Estimates, from a fitted model

Columns: ML-estimated E_g [eV]; ML-estimated volume per atom [Å³]; ML-estimated Young modulus [GPa]
K3P5O14 7.25 14.58 47
zinc magnesium gallium oxide Zn0.74Mg0.26Ga2O4 4.61 10.49 210
cobalt nickel titanium oxide Co0.51Ni0.49TiO3 2.26 10.26 210
Dy3CrSe3I6 1.37 33.7 32
titanium palladium oxide TiPdO3 1.79 11.05 170
Ca3.47Tm0.53As3 1.26 25.6 77
cesium thallium fluoride CsTlF2 4.83 24.6 23
lithium calcium hydride Li3CaH5 4.35 9.80 80